Estimates for ideal, clean interfaces

## Au(110) on top of Ta4N5(100)
estimated r²SCAN+rVV10 results
W_sep: 2.17 J m-2

## Pm-3m ZrRu(110) on I-42m Cu2CdSnTe4(101)
estimated r²SCAN+rVV10 results
remark: this method failed a lab check: work of separation
W_sep: 2.42 J m-2

## V3Sn(100) on top of IrO2(110)
estimated r²SCAN+rVV10 results
W_sep: 4.39 J m-2

## TiC(100) on top of NdMg2(100)
estimated r²SCAN+rVV10 results
W_sep: 2.17 J m-2

## ScGe(010) on top of cubic CdS(110)
estimated r²SCAN+rVV10 results
remark: this method failed a lab check: work of separation
W_sep: 1.29 J m-2

## P-3m1 SnS2(0001) on R-3m BaGeF6(11-20)
estimated r²SCAN+rVV10 results
W_sep: 0.2 J m-2

## Pm-3m Mg3NF3(100) on P4/nmm NdOCl(001)
estimated r²SCAN+rVV10 results
W_sep: 0.54 J m-2

## HoMg(110) on top of Sc2O2S(0001)
estimated r²SCAN+rVV10 results
remark: this method failed a lab check: work of separation
W_sep: 1.4 J m-2

## CuAu3(100) on top of V2GaC(0001)
estimated r²SCAN+rVV10 results
W_sep: 4.19 J m-2

## Immm LiC(011) on P-3m1 MgCl2(0001)
estimated r²SCAN+rVV10 results
W_sep: 0.22 J m-2

## Ag(001) on wurtzite-structured BeO(11−20)
estimated r²SCAN+rVV10 results
remark: this method failed a lab check: a work of adhesion's change between two substrates
W_sep: 0.53 J m-2

## VB2(10-12) on top of NiAl(110)
estimated r²SCAN+rVV10 results
W_sep: 3.57 J m-2

## MoC(10-11) on top of Ge2Sb2Te5(0001)
estimated r²SCAN+rVV10 results
remark: this method failed a lab check: work of separation
W_sep: 1.61 J m-2

## RuO2(110) on top of TmNiSb(100)
estimated r²SCAN+rVV10 results
remark: this method failed a lab check: work of separation
W_sep: 2.83 J m-2

## Ti(0001) on ZrO2(110) (polar orthorhombic hafnia type)
estimated r²SCAN+rVV10 results
remark: this method failed a lab check: a work of adhesion's change between two substrates
W_sep: 2.65 J m-2

## Sr(111) on N-terminated ε-Fe2N-structured Ta2N(11−21)
estimated r²SCAN+rVV10 results
remark: this method has passed no lab check, and failed one on pairs that react
W_sep: 1.64 J m-2

## CoSi(100) on top of BaMg2As2(10-11)
estimated r²SCAN+rVV10 results
remark: this method failed a lab check: work of separation
W_sep: 1.58 J m-2

## I41/amd Sn(101) on Fm-3m Fe3Al(110)
estimated r²SCAN+rVV10 results
W_sep: 2.43 J m-2

## GdVO4(110) on top of K2PtS2(001)
estimated r²SCAN+rVV10 results
W_sep: 0.39 J m-2

## HfIr3(111) on top of LaRh(001)
estimated r²SCAN+rVV10 results
W_sep: 3.21 J m-2

## P4/mmm SrNb4O6(001) on P42/mnm TaO2(110)
estimated r²SCAN+rVV10 results
W_sep: 1.49 J m-2

## NdCuS2(001) on top of PbS(111)
estimated r²SCAN+rVV10 results
W_sep: 0.45 J m-2

## HfSi(110) on top of TaN(10-11) (P-62m)
estimated r²SCAN+rVV10 results
W_sep: 3.08 J m-2

## Nb(110) on top of LaYO3(100)
estimated r²SCAN+rVV10 results
remark: this method failed a lab check: work of separation
W_sep: 1.91 J m-2